The numbers that follow are not calculations or measurements: all are machine-learned estimates of what the specified method would give. Some random noise has been added.

The table lists the ML-predicted r2SCAN+rVV10 work of separation (relaxed, with the impurity staying on whichever surface gives the lower energy) for In2O3(110) (bixbyite structure) covered first with Cl at a coverage of 0.42 ML and then with RuAl(110) (remark: this method failed a lab check: a work of adhesion's change between two substrates) as 0.69 J/m².
As for the nearest-neighbour configuration of one Ga atom in place of a host Si atom and the Zr_i defect in SiGe, ordered as zinc blende (the real alloy is random), the pair binding energy (neutral charge states, negative if unbound) with ML-predicted HSE06 comes out at about 1.8 eV.
In the ML-predicted HSE06 description of a complex of one Al atom in an interstitial position and one Ag atom in place of a host Y atom at nearest-neighbour separation in Y2O3 (remark: all defects neutral), the binding energy is 7.15 eV.
We consider the first-neighbour pair formed by a single As atom replacing Sb and a single Ru atom replacing Ga in zinc-blende GaSb, for which the ML-predicted HSE06 neutral-pair binding energy (positive when the pair is more stable than its separate neutral parts) is 0.0 eV.
For Co at a site normally held by Ti directly beside a single Ru atom replacing Ti in SrTiO3, the pair binding energy (energy of the isolated neutral defects minus that of the neutral pair) at the ML-predicted HSE06 level of theory is about 0.2 eV.
The value we adopt for the ML-predicted HSE06 binding energy (drop in energy from two distant neutral defects to one neutral pair) of a defect pair in wurtzite ZnO with the O vacancy next to one Mn atom in an interstitial position is 1.4 eV.
We consider a single SeV defect in Si (Fd-3m) after capturing an extra Cl atom between lattice sites, for which the ML-predicted HSE06 sequential binding energy (energy with which the preformed neutral cluster holds one further neutral interstitial) is 3.8 eV.
Next is an interface holding 8.2 atoms of F per square nanometre between RuAl(110) and NaCl(110) (rock salt structure) (remark: not checked against measurements), where ML-predicted r2SCAN puts the impurity-modified work of separation at 0.1 J/m².
At the ML-predicted HSE06 level, the sequential binding energy (energy with which the preformed neutral cluster holds one further neutral interstitial) for germanium containing an extra F atom between lattice sites attached to a vacancy with four Sn on neighbouring lattice sites is 1.3 eV.
Within the ML-predicted HSE06 approximation, the binding energy for a pair of adjacent defects in bulk hexagonal BN comprising one W atom in an interstitial position and a single F atom replacing N (remark: all defects neutral) takes the value 3.4 eV.
For Ni(111) on LaOBr(001) (matlockite structure) with 5.8 atoms of Cl per square nanometre trapped beneath the film (remark: this method failed a lab check: a work of adhesion's change between two substrates), the relaxed adhesion energy (work per area to split the interface, minimized over which surface keeps the impurity) expected from ML-predicted r2SCAN+rVV10 is 0.3 J/m2.
